ML-r²SCAN+U and HSE06 predicts that triclinic CaLaCoSnO6 (P1) has a (k_t²)_max of 0.54 %.

ML-DFT (r2SCAN) gives P6PtRh2 (P1) (at 300 K) a heat capacity at constant volume (Cv) of 2.23 MJ/(m³ K).